According to ML-r2SCAN+rVV10, amorphous Zr50C30Y8O12 at 1.902 g/cm³ (remark: a learned potential made the glass) has a per-atom formation energy of -0.99 eV/atom.
At the ML-r2SCAN+rVV10 level, amorphous (Y2O3)0.393(Bi2O3)0.393(HfO2)0.214 (remark: a learned potential made the glass) shows a per-atom formation energy of -2.76 eV/atom.
At the ML-r2SCAN level, amorphous Co55Nb38B7 (remark: a learned potential made the glass) shows a per-atom formation energy of 0.03 eV/atom.
At the ML-r2SCAN level, amorphous Ta59C23Fe14Cr4 (remark: a learned potential made the glass) shows a per-atom formation energy of -0.10 eV/atom.